Formula & Space group & Theory & Vibrational Helmholtz free energy at 298 K [meV per atom] \\
\hline
PtYAgO$_{6}$ & P312 & ML-r²SCAN & 33 \\
Mg2TaAlMo10O20 & C2221 & ML-r²SCAN & 46 \\
Sn$_{8}$MgSb$_{7}$Te$_{21}$S$_{3}$ & P2/c & ML-r²SCAN+rVV10 & -68 \\
RhInO$_{3}$ & Pnma & ML-r²SCAN+U & 39 \\
LiNiCl4 & P-1 & ML-r²SCAN+U+rVV10 & -12 \\
V$_{2}$Ta$_{2}$CaRb$_{2}$O$_{12}$ & P$\bar{1}$ & ML-r²SCAN & 29 \\
Rb2Zn3S4 & P3 & ML-r²SCAN & -28 \\
WTaMg$_{2}$O$_{6}$ & R3 & ML-r²SCAN+U & 46 \\
GaSr$_{3}$Sb$_{3}$ & P2$_{1}$/c & ML-r²SCAN+rVV10 & -57 \\
IrRu$_{7}$O$_{16}$ & Immm & ML-r²SCAN & 59 \\
ordered Ca$_{0.75}$Ba$_{0.25}$Te & P4/mmm & ML-r²SCAN+rVV10 & -54 \\
U$_{7}$K$_{2}$O$_{22}$ & Pbam & ML-r²SCAN & 20 \\
orthorhombic Nb$_{2}$Ni$_{4}$O$_{9}$ & Pbcn & ML-r²SCAN+U & 43 \\
PtNa$_{2}$O$_{2}$ & Immm & ML-r²SCAN & 18 \\
Ru$_{3}$BiO$_{8}$ & P6$_{3}$mc & ML-r²SCAN & 43 \\
Al4SnO7 & Pmn21 & ML-r²SCAN & 62 \\